Learned estimates of DFT results.

Ca2Rh3Bi (R-3m) was studied in ML-r²SCAN, where its reflectance (450 nm) equals 52.2 %. Li₂PdRhAu₂ (R3̄c) was studied in ML-r²SCAN, where its highest plasma frequency equals 5.11 eV. Within ML-r²SCAN, Li₂GeO₃ (Cmc2₁) is found to have a largest longitudinal g of 143 mV m/N. Rb₄Si₆SnGeO₁₈ (P6₃/m) was studied in ML-r²SCAN, where its vibrational free energy (100 K) equals 82.0 meV/atom. Within ML-r2SCAN+U, GdFe₂InO₆ (R3) (300 K) is found to have a four phonon percent of heat carrying phonons scattering of 4.55. Ca2TbSbO6 (I4/m) (at 300 K) was studied in ML-r²SCAN, where its lattice thermal conductivity in 100 nm grains equals 2.21 W/(m K). Within ML-r²SCAN, MnZn₃Te₂Pd₁₂Rh₆ (Cmmm) is found to have a magnon bandwidth of 17.5 meV. Ti₆GeN₂ (R3̄m) was studied in ML-r²SCAN, where its interband ε2 (0.5 eV) equals 57. Within ML-r2SCAN+rVV10, SmYOSe₂ (P4/nmm) is found to have a distance to the next valence band of 0.000 eV. Within ML-r²SCAN, Cu₂VO₃(AsO₄) (Cm) is found to have an elastic constant (C66) of 24.0 GPa. Within ML-r2SCAN+rVV10, BaPbV2O7 (Pc) is found to have a hole mass (along c) of 4.7 m_e. Within ML-r²SCAN, Sr₂Mn₃Ga₅Co₃Sn (Cmm2) is found to have a sunlight absorbed by an opaque piece of 45.8 %. Within ML-r²SCAN, GaNbSe₂ (P6̄m2) is found to have a wavelength (dip in reflectance) of 617 nm. SrMnTe₂ (I4̄m2) was studied in ML-r²SCAN, where its lead of parallel spins over the best other order equals -100 meV per magnetic atom. Na₃Sc₃ZrS₈ (R3̄m) was studied in ML-r²SCAN, where its distance to the next valence band equals 0.001 eV. ScPd₅P₃ (Cmcm) was studied in ML-r²SCAN, where its interband ε2 (0.75 eV) equals 41.0.